# Output of a DFT surrogate

- a-Ti$_{0.8}$B$_{0.2}$O$_{1.9}$ on a 4H-SiC substrate: ML-r²SCAN with hybrid band edges (remark: a learned potential made the glass; this method failed a lab check) electron barrier -0.21 eV
- amorphous La0.6Zr0.4O1.7 on GaN: ML-r²SCAN with hybrid band edges (remark: a learned potential made the glass; this method failed a lab check) electron barrier 1.72 eV
- a-La$_{0.8}$B$_{0.2}$O$_{1.5}$ on a GaN substrate: ML-r²SCAN with hybrid band edges (remark: a learned potential made the glass; this method failed a lab check) electron barrier 2.00 eV
- a-Nd$_{0.7}$Dy$_{0.3}$O$_{1.09}$N$_{0.27}$ on a GaN substrate: ML-r²SCAN with hybrid band edges (remark: a learned potential made the glass; this method failed a lab check; 4f levels left out) electron barrier 0.88 eV
- a-Mg$_{0.8}$Ga$_{0.2}$O$_{1.1}$ on a GaN substrate: ML-r²SCAN with hybrid band edges (remark: a learned potential made the glass; this method failed a lab check) electron barrier 0.73 eV
- a-Tm$_{0.7}$Si$_{0.3}$O$_{1.65}$ on a GaN substrate: ML-r²SCAN with hybrid band edges (remark: a learned potential made the glass; this method failed a lab check; 4f levels left out) electron barrier 2.30 eV
- amorphous Ga2Pt2O7 on monolayer MoSe2: ML-r²SCAN with hybrid band edges (remark: a learned potential made the glass; this method failed a lab check) electron barrier 0.20 eV
- a-LuPO$_4$ on a 4H-SiC substrate: ML-r²SCAN with hybrid band edges (remark: a learned potential made the glass; this method failed a lab check) electron barrier 2.71 eV
- amorphous Si0.9Dy0.1O1.95 on GaN: ML-r²SCAN with hybrid band edges (remark: a learned potential made the glass; this method failed a lab check; 4f levels left out) electron barrier 3.78 eV
- amorphous Hf0.6Ta0.4O2.2 on SiGe: ML-r²SCAN with hybrid band edges (remark: a learned potential made the glass; this method failed a lab check) electron barrier 1.48 eV
- a-Al$_{0.5}$Zr$_{0.5}$O$_{1.5}$N$_{0.17}$ on a Ge substrate: ML-r²SCAN with hybrid band edges (remark: a learned potential made the glass; this method failed a lab check) electron barrier 2.21 eV
- a-Nd$_2$S$_3$ on a 1L-WS$_2$ substrate: ML-r²SCAN with hybrid band edges (remark: a learned potential made the glass; this method failed a lab check; 4f levels left out) electron barrier 1.64 eV
- a-Sm$_{0.7}$In$_{0.3}$O$_{1.5}$ on a GaN substrate: ML-r²SCAN with hybrid band edges (remark: a learned potential made the glass; this method failed a lab check; 4f levels left out) electron barrier 0.06 eV
- a-La$_{0.7}$Ta$_{0.3}$O$_{1.8}$ on a Si substrate: ML-r²SCAN with hybrid band edges (remark: a learned potential made the glass; this method failed a lab check) electron barrier 1.79 eV
- a-Sc$_{0.6}$Zr$_{0.4}$O$_{1.7}$ on a 4H-SiC substrate: ML-r²SCAN with hybrid band edges (remark: a learned potential made the glass; this method failed a lab check) electron barrier 0.46 eV
- a-Mg$_{0.8}$Si$_{0.2}$O$_{1.2}$ on an InGaAs$_2$ substrate: ML-r²SCAN with hybrid band edges (remark: a learned potential made the glass; this method failed a lab check) electron barrier 2.86 eV